Values estimated by a neural network:

Q: What does ML-r2SCAN+rVV10 give for a-GeSbS (atomic ratio Ge:Sb:S = 18:38:44) (remark: a learned potential made the glass)?
A: The ΔEf is -0.12 eV per atom.

Task: estimate the ML-r2SCAN+rVV10 result for amorphous B62Ti38 oxide (remark: a learned potential made the glass).
Answer: ΔEf -2.81 eV per atom

Task: estimate the ML-r2SCAN+rVV10 result for a-Al–B–Ti–O (29.4 at.% Al, 8.7 at.% B, 1.6 at.% Ti and 60.3 at.% O) (remark: a learned potential made the glass).
Answer: ΔEf -3.06 eV per atom

Task: estimate the ML-r2SCAN+rVV10 result for a-PbGeSe (atomic ratio Pb:Ge:Se = 54:33:13) (remark: a learned potential made the glass).
Answer: ΔEf -0.01 eV per atom